ML estimates for possibly hypothetical materials:

* AgRhScDy [#216]: ML-r²SCAN (remark: 4f levels left out) estimated E<sub>gap</sub> 0.00 eV
* Tm2CoCrO6 [P21/c]: ML-HSE electronic dielectric constant 5.05